## Ca15NiIr4O24 in C2
ML-HSE results
predicted smallest direct gap: 1.30 eV